Calculated results with some random noise added

## monoclinic HfO2, single Ti atom replacing Hf as a nearest neighbour of the C-on-O substitution
approximate HSE06 results
+4/+2 ionization level above the VBM: 2.47 eV

## α-quartz SiO2, As_Si-P_Si pair
approximate HSE06 results
remark: the host may rearrange around As_Si–P_Si(0)
ε(+2/0) − E_V: 3.27 eV